A fitted model's guesses for materials that may not exist (not simulated directly):

Compound  Space group  Method  Effective mass of a hole (m*h) [m_0]
Al3GaIn2S9  Cmc2_1  ML-r2SCAN+rVV10  2.4
ClLi2O2V  C2/m  ML-r2SCAN+U  5